Estimated by a model fitted to DFT

{"formula": "α-Al2O3", "sg": "R-3c", "case": "single Hf atom replacing Al next to I occupying one O site", "xc": "ML-predicted HSE06", "remark": "shallow levels aren't counted", "transition level above valence band (+2/+1) [eV]": 6}
{"formula": "m-HfO2", "case": "complex of substitutional cadmium on the hafnium sublattice and tantalum substituting for hafnium", "xc": "ML-HSE06", "remark": "shallow levels aren't counted", "thermodynamic -2/-3 level above the valence band [eV]": 5.6}